Formula	Symmetry	Method	Remark	Predicted bandgap energy [eV]
KNdPa2O7	P2_1/c, #14	ML-G0W0 with spin-orbit coupling	4f levels left out	5.30
K3ZrMnBr8	P-3m1	ML-HSE06	-	1.80
CuMg2F6	Cmce, #64	ML-HSE06	-	5.34
CdPb3Br3	P21/m	ML-HSE06	-	0.00
C6H6Br2O3	C2/c, #15	ML-HSE06	-	4.44
Ba2In2RhIO10	P1	ML-HSE06	-	2.66
Ag2S3	Fdd2	ML-HSE06	-	1.77
Mg9Sb2As4	P-3m1, #164	ML-HSEsol	-	0.97
NaCd4B3N6	Im-3m, #229	ML-GW (G0W0 from r2SCAN)	-	2.25
P5H8N6OS2	P-1, #2	ML-HSE06	-	4.68
breathing pyrochlore CuInCr4S8	-	ML-HSE06	-	1.61
Sn(OH)Br	P42/nmc	ML-DD-r2SCANH with spin-orbit coupling	-	3.40
CaSe2	C2/c, #15	ML-HSE06	-	1.15
TaCuGe24Si32As6	P1, #1	ML-HSE06	-	0.42
LuF3	Pnma, #62	ML-DD-RSH-CAM with spin-orbit coupling	-	11.26
BaCaTaN3	Cmcm	ML-HSE06	-	2.39
Y2Mg4C3Se	P21/m	ML-HSE06	-	0.36
NbRuAs	Pnma, #62	ML-HSE06	-	0.00
ScMoN3	C2/c, #15	ML-GW (G0W0 from r2SCAN)	-	2.72
TlCuF4	I4/mcm, #140	ML-HSE06	-	1.87
SrMgTl2S5	P-6c2, #188	ML-HSE06	-	1.01
Ba5Se4S	R3m	ML-G0W0 with spin-orbit coupling	-	3.54
In2Te5	Fd-3m, #227	ML-HSE06	-	1.17
LuAgSe2	P-42_1m, #113	ML-HSE06	-	1.84